At the ML-r2SCAN+rVV10 level, GaSnSiTe glass (atomic ratio Ga:Sn:Si:Te = 17:6:31:46) (remark: a learned potential made the glass) shows a formation energy E<sub>f</sub> of -0.07 eV/atom.
According to ML-r2SCAN meta-GGA, CoZrP glass (atomic ratio Co:Zr:P = 65:25:10) (remark: a learned potential made the glass) has a formation energy E<sub>f</sub> of -0.25 eV/atom.
At the ML-r2SCAN+rVV10 level, AgGeTe glass (atomic ratio Ag:Ge:Te = 4:14:82) (remark: a learned potential made the glass) shows a formation energy E<sub>f</sub> of 0.10 eV/atom.
According to ML-r2SCAN+rVV10, Sc–Hf–Ti–O glass (17 at.% Sc, 10.1 at.% Hf, 9 at.% Ti and 63.8 at.% O) (remark: a learned potential made the glass) has a formation energy E<sub>f</sub> of -3.66 eV/atom.